Machine-learning estimates, not calculations

rutile tin dioxide, antimony–carbon complex (Sb_Sn–C_O) by ML-predicted hybrid DFT (HSE06) → binding energy (> 0 is attractive) for C_O⁶⁺ + Sb_Sn¹⁺ ⇌ (C_O–Sb_Sn)⁷⁺ -2.09 eV
m-hafnia, titanium–molybdenum complex (Ti_Hf–Mo_Hf) by ML-hybrid DFT (HSE06) → binding energy (> 0 is attractive) for neutral pair from neutral constituents 0.04 eV
cubic gallium phosphide, tellurium–calcium complex (Te_P–Ca_Ga) by ML-hybrid DFT (HSE06) → binding energy (> 0 is attractive) for Ca_Ga¹⁻ + Te_P¹⁺ ⇌ (Ca_Ga–Te_P)⁰ 0.42 eV
zircon-type ZrSiO4, fluorine–lithium complex (F_i–Li_Si) by ML-predicted hybrid DFT (HSE06) → binding energy (> 0 is attractive) for neutral pair from neutral constituents 2.09 eV
B1 magnesium oxide, fluorine–arsenic complex (F_O–As_O) by ML-predicted hybrid DFT (HSE06) → binding energy (> 0 is attractive) for As_O¹⁻ + F_O¹⁺ ⇌ (As_O–F_O)⁰ 0.71 eV
diamond (carbon), selenium–oxygen complex (Se_C–O_C) by ML-estimated hybrid DFT (HSE06) → binding energy (> 0 is attractive) for O_C⁰ + Se_C²⁺ ⇌ (O_C–Se_C)²⁺ 2.84 eV
low quartz (silica), lithium–arsenic complex (Li_i–As_Si) by surrogate hybrid DFT (HSE06) → binding energy (> 0 is attractive) for As_Si⁰ + Li_i¹⁺ ⇌ (As_Si–Li_i)¹⁺ 0.31 eV
zinc-blende gallium arsenide (#216), nitrogen–lithium complex (N_As–Li_Ga) by ML-hybrid DFT (HSE06) → binding energy (> 0 is attractive) for EF at the VBM 0.67 eV
wurtzite gallium nitride, silicon–germanium complex (Si_N–Ge_Ga) by surrogate hybrid DFT (HSE06) → binding energy (> 0 is attractive) for Ge_Ga¹⁺ + Si_N¹⁻ ⇌ (Ge_Ga–Si_N)⁰ 1.03 eV
diamond cubic silicon, silicon–chromium complex (Si_i–Cr_i) by estimated hybrid DFT (HSE06) → binding energy (> 0 is attractive) for Cr_i¹⁺ + Si_i⁰ ⇌ (Cr_i–Si_i)¹⁺ 1.56 eV
beta-Si3N4 (P63/m), vacancy of Si next to interstitial Li by ML-hybrid DFT (HSE06) → binding energy (> 0 is attractive) for V_Si²⁻ + Li_i¹⁺ ⇌ (V_Si–Li_i)¹⁻ 3.12 eV
zinc-blende Si0.5Ge0.5 (#216), ruthenium–magnesium complex (Ru_Si–Mg_Si), an ordered alloy by surrogate hybrid DFT (HSE06) → binding energy (> 0 is attractive) for Mg_Si¹⁻ + Ru_Si¹⁺ ⇌ (Mg_Si–Ru_Si)⁰ 1 eV
4H-silicon carbide, nitrogen–aluminum complex (N_i–Al_C) by ML-estimated hybrid DFT (HSE06) → binding energy (> 0 is attractive) for Al_C¹⁻ + N_i¹⁻ ⇌ (Al_C–N_i)²⁻ -0.3 eV
tetragonal STO, hafnium–aluminum complex (Hf_Sr–Al_Ti) by estimated hybrid DFT (HSE06) → binding energy (> 0 is attractive) for EF at midgap 0.1 eV
wurtzite ZnO (P63mc), Br on O's site next to Na on Zn's site by ML-estimated hybrid DFT (HSE06) → binding energy (> 0 is attractive) for neutral pair from neutral constituents 3.21 eV
w-aluminum nitride, scandium–beryllium complex (Sc_Al–Be_Al) by ML-predicted hybrid DFT (HSE06) → binding energy (> 0 is attractive) for Be_Al⁰ + Sc_Al⁰ ⇌ (Be_Al–Sc_Al)⁰ 0.12 eV
θ-Al2O3 (C2/m), Ti on Al's site next to interstitial H by estimated hybrid DFT (HSE06) → binding energy (> 0 is attractive) for Ti_Al⁰ + H_i¹⁺ ⇌ (Ti_Al–H_i)¹⁺ 0.1 eV
InGaZnO4 (P2/m), Y on In's site next to a vacancy of In, an ordered alloy by ML-hybrid DFT (HSE06) → binding energy (> 0 is attractive) for neutral pair from neutral constituents 0.19 eV
hexagonal La2O3 (P-3m1), Lu on La's site next to a vacancy of O by ML-estimated hybrid DFT (HSE06) → binding energy (> 0 is attractive) for Lu_La⁰ + V_O¹⁺ ⇌ (Lu_La–V_O)¹⁺ 0.13 eV
cubic scandia, tungsten–fluorine complex (W_Sc–F_O) by surrogate hybrid DFT (HSE06) → binding energy (> 0 is attractive) for F_O¹⁺ + W_Sc²⁺ ⇌ (F_O–W_Sc)³⁺ -0.43 eV
wurtzite BeO (P63mc), Si on Be's site next to interstitial K by ML-predicted hybrid DFT (HSE06) → binding energy (> 0 is attractive) for Si_Be²⁺ + K_i¹⁺ ⇌ (Si_Be–K_i)³⁺ -1.5 eV
h-boron nitride (#194), tin–boron complex (Sn_B–B_N) by estimated hybrid DFT (HSE06) → binding energy (> 0 is attractive) for neutral pair from neutral constituents 3.21 eV
sinoite (disilicon dinitride oxide), sodium–silver complex (Na_Si–Ag_Si) by surrogate hybrid DFT (HSE06) → binding energy (> 0 is attractive) for Ag_Si¹⁻ + Na_Si²⁻ ⇌ (Ag_Si–Na_Si)³⁻ 0 eV
m-zirconium dioxide, indium–chlorine complex (In_Zr–Cl_O) by ML-estimated hybrid DFT (HSE06) → binding energy (> 0 is attractive) for Cl_O⁰ + In_Zr¹⁻ ⇌ (Cl_O–In_Zr)¹⁻ 0.8 eV